At the ML-DFT (r2SCAN) level, the (010) facet of orthorhombic Ca3CdO4 in Pmn21 shows an E_SS − E_V (filled surface states) of 0.200 eV.